Predictions of a model fitted to DFT (not calculations).

Calculations on YHf₃Ti₂Au₁₂ (No. 166) with ML-r²SCAN, quasi-harmonic to first order yield a direction-averaged linear expansion coefficient αL(300 K) computed with the r2SCAN functional of 12 10⁻⁶/K. With ML-r²SCAN, quasi-harmonic to first order, we obtain for LiTi3 (Pm-3m) a direction-averaged linear expansion coefficient αL(300 K) computed with the r2SCAN functional of 10 10⁻⁶/K.